These calculated values have been blurred a little, so none is exact

crystal	symmetry	system	theory	remark	association energy ((Sc(Hf)–Zr(Hf))[+] formed from Sc(Hf)[+] + Zr(Hf)[0], isolated defects minus complex) [eV]
monoclinic HfO₂	P2₁/c, No. 14	Sc(Hf)-Zr(Hf) complex	approximate hybrid DFT (HSE06)	the host may rearrange around Sc_Hf(+1)	-0.22